ML estimates for known or invented materials (not simulated directly).

Task: estimate the ML-r²SCAN result for triclinic K5Li6SbAsBrO10 [P-1].
Answer: hole mass 10 m_e

Q: What does ML-GGA-PBEsol give for monoclinic Sc5O5N [C2/m]?
A: The resistivity at 300 K is 17 μΩ cm.

Task: estimate the ML-HSE06 with spin–orbit coupling result for the junction between Ga0.1875Al0.8125As and GaAs, pseudomorphic on In0.25Ga0.75P(001) (remark: this method failed a lab check).
Answer: hole barrier from the first layer into the second -0.5 eV

Q: What does ML-r²SCAN give for cubic BaGd2O4 [Fd-3m] (remark: without LO-TO splitting)?
A: The top optical phonon is 542 cm⁻¹.

Q: What does ML-r²SCAN+rVV10 give for Os(0001) on a ZnAl2O4(001) substrate (remark: this method failed a lab check)?
A: The work of separation is 1.1 J/m².

Task: estimate the ML-r²SCAN+rVV10 with HSE06 band edges result for Sb(0001) on HfSiO4(100) (zircon structure).
Answer: electron barrier 2.7 eV

Task: estimate the ML-r²SCAN+rVV10 result for amorphous Pt39Zr28Si25Ta8 oxide (remark: a learned potential made the glass).
Answer: Young's modulus 81 GPa

Task: estimate the ML-r²SCAN result for a neutral Ni vacancy in Hf2Ni3Si4 [Cmce] (Ni-rich).
Answer: defect formation energy 1.8 eV

Task: estimate the ML-r²SCAN+rVV10 result for 76SnO2-13ZrO2-11SiO2 glass (mol%) (remark: a learned potential made the glass).
Answer: Young's modulus 120 GPa

Q: What does ML-HSE06 with spin–orbit coupling give for the junction between GaAs and Al0.75Ga0.25As0.9375Sb0.0625, pseudomorphic on In0.25Ga0.75As(001) (remark: this method failed a lab check)?
A: The hole barrier from the first layer into the second is 0.4 eV.

Task: estimate the ML-r²SCAN result for monoclinic Na3Y(BO3)2 [C2/m].
Answer: shear modulus 34 GPa

Q: What does ML-r²SCAN and PBEsol+U give for tetragonal Mg2Fe2OTe3 [P-4m2]?
A: The static permittivity is 15.